# Output of a DFT surrogate

Calculations on the interface between Nb3Te and β-Ga2O3(001) with ML-r2SCAN yield an areal energy density of the interface of -0.6 J m-2. With ML-r2SCAN, we obtain for the interface between C49-TiSi2 and SiGe(001) an areal energy density of the interface of 1.4 J m-2. With ML-r2SCAN, we obtain for the interface between Zr2Pd and ZnTe(001) an areal energy density of the interface of 0.2 J m-2. Calculations on the interface between Ti3Sb and GaP(001) with ML-r2SCAN yield an areal energy density of the interface of -0.3 J m-2. With ML-r2SCAN, we obtain for the interface between TaNi2Ga and GaSb(110) an areal energy density of the interface of 0.8 J m-2. With ML-r2SCAN, we obtain for the interface between WGe2 and BAs(110) an areal energy density of the interface of 1.6 J m-2. Calculations on YB2 on AlAs(001) with ML-r2SCAN yield an areal energy density of the interface of 0.5 J m-2. Calculations on the interface between TiNi and SiGe(001) with ML-r2SCAN yield an areal energy density of the interface of 0.0 J m-2. With ML-r2SCAN, we obtain for the interface between Na and Cd2SeTe(110) an areal energy density of the interface of -2.6 J m-2. Calculations on the interface between VRh3 and Ga2AsP(001) with ML-r2SCAN yield an areal energy density of the interface of 0.3 J m-2. Calculations on the interface between Sc and AlN(0001) with ML-r2SCAN yield an areal energy density of the interface of -0.9 J m-2. Calculations on the interface between Hf2Ga3 and Ge(110) with ML-r2SCAN yield an areal energy density of the interface of 0.8 J m-2.